Estimates for ideal, clean interfaces

When orthorhombic Y3Ge5(010) on fcc Al(100) is calculated with ML-estimated r2SCAN+rVV10, the work of separation (WoS) is 1.6 J/m^2.
When P63mc CdSe(11-20) on Fm-3m ZrO2(110) is calculated with ML-estimated r2SCAN+rVV10, the work of separation (WoS) is 0.6 J/m^2.
When rhombohedral Ni3Se2(11-20) on orthorhombic Ag2GeO3(001) is calculated with ML-estimated r2SCAN+rVV10 (remark: this method failed a lab check: work of separation), the work of separation (WoS) is 2.1 J/m^2.
We ran ML-estimated r2SCAN+rVV10 on P4/mmm NbIr(101) on F-43m InP(110) (remark: this method failed a lab check: work of separation) and found that its work of separation (WoS) is 2.4 J/m^2.